Within ML-hybrid DFT (HSE06), orthorhombic FeBe31O32 in Fmm2 is found to have an estimated band gap of 3.99 eV.

K27Li5C32 in P1 was studied in ML-hybrid DFT (HSE06), where its estimated band gap equals 3.00 eV.

Within ML-hybrid DFT (HSE06), Na2ZrMoO6 in P21/c is found to have an estimated band gap of 3.14 eV.

Within ML-G0W0 with spin-orbit coupling, orthorhombic In4Pr3AcO12 in Pnma (remark: 4f levels left out) is found to have an estimated band gap of 4.41 eV.

trigonal LaScAs2O8 in P-3m1 was studied in ML-hybrid DFT (HSE06), where its estimated band gap equals 5.61 eV.

Within ML-hybrid DFT (HSE06), tetragonal AlMg2LiTe4 in I-42m is found to have an estimated band gap of 3.22 eV.

Within ML-hybrid DFT (HSE06), monoclinic HfNi2O4 in P2/c is found to have an estimated band gap of 4.56 eV.

triclinic Pr3NaSi4O13 in P-1 was studied in ML-DD-r2SCANH (remark: 4f levels left out), where its estimated band gap equals 8.33 eV.

crawfordite (Na3SrCO7P) was studied in ML-hybrid DFT (HSE06), where its estimated band gap equals 6.20 eV.

orthorhombic Hg5Mn5CsFrCl22 in C2221 was studied in ML-hybrid DFT (HSE06), where its estimated band gap equals 3.13 eV.

Within ML-hybrid DFT (HSE06), cubic Ti4Cu3YO12 in Im-3 is found to have an estimated band gap of 0.00 eV.

cubic AlNiV2O4 in I-43m was studied in ML-hybrid DFT (HSE06), where its estimated band gap equals 0.78 eV.